Surrogate-model predictions

Ir(111) on N-ended TaN(10−12) (tungsten carbide structure) by estimated r2SCAN+rVV10 (remark: this method has passed no lab check, and failed one on pairs that react) => reversible work per unit area to separate the interface into two free surfaces 2.84 J/m2
Pm-3m ZrIr3(100) on Pmc21 InGaN2(110) [wurtzite (10-10)] by estimated r2SCAN+rVV10 (remark: this method failed a lab check: work of separation) => work per unit area to separate the interface into two free surfaces 2.98 J/m2
Cs (110) deposited on ZrSi2 (001) by estimated r2SCAN+rVV10 => work per unit area to separate the interface into two free surfaces 0.72 J/m2
BiTi8O7 (010) deposited on FePt (101) by estimated r2SCAN+rVV10 => work per unit area to separate the interface into two free surfaces 2.9 J/m2